Estimated by a model fitted to DFT

CdZnTe₂ (100) [zincblende (110)]/B₆As (0001) by ML-r2SCAN+rVV10 -> work of separation 1.31 J m-2
Fe₃O₄ (111)/MgB₂ (0001) by ML-r2SCAN+rVV10 -> work of separation 3.63 J m-2
HfGe₂ (010)/RbBr (100) by ML-r2SCAN+rVV10 (remark: this method failed a lab check: work of separation) -> work of separation 0.32 J m-2
Au (001)/CoSi₂ (111) (fluorite structure) interface by ML-r2SCAN+rVV10 (remark: this method has passed no lab check, and failed one on pairs that react) -> work of separation 2.69 J m-2
ZrRh₃ (110)/TaSe₃ (001) by ML-r2SCAN+rVV10 -> work of separation 2.24 J m-2
TiGa₃ (001)/Sb₂Se₃ (100) by ML-r2SCAN+rVV10 (remark: this method failed a lab check: work of separation) -> work of separation 1.25 J m-2
Ti (0001)/Ca₃WO₆ (10-1) by ML-r2SCAN+rVV10 (remark: this method failed a lab check: work of separation) -> work of separation 3.06 J m-2
YZn (100)/YIr₂ (111) by ML-r2SCAN+rVV10 -> work of separation 3.57 J m-2
P63/mmc Re(10-11) on I4/m Zr5Te4(110) by ML-r2SCAN+rVV10 -> work of separation 2.16 J m-2
Os (0001)/Sn-terminated Zr₂SnC (0001) (211 MAX structure) interface by ML-r2SCAN+rVV10 (remark: this method has passed no lab check, and failed one on pairs that react) -> work of separation 3.82 J m-2
hexagonal NbN (10-11)/WSe₂ (0001) by ML-r2SCAN+rVV10 (remark: this method failed a lab check: work of separation) -> work of separation 1.45 J m-2
hexagonal Si₃N₄ (0001)/cubic C (111) by ML-r2SCAN+rVV10 -> work of separation 5.14 J m-2
Ni(001) on NiSi(210) (MnP structure) by ML-r2SCAN+rVV10 (remark: this method has passed no lab check, and failed one on pairs that react) -> work of separation 4.16 J m-2
CuAlS₂ (110)/Gd₂Ti₂O₇ (110) by ML-r2SCAN+rVV10 -> work of separation 0.88 J m-2
Pm-3n Mo3Si(110) on Im-3 IrSb3(110) by ML-r2SCAN+rVV10 (remark: this method failed a lab check: work of separation) -> work of separation 3.34 J m-2
BaMg₂Sb₂ (0001)/Mg₂Sn (111) by ML-r2SCAN+rVV10 -> work of separation 1.33 J m-2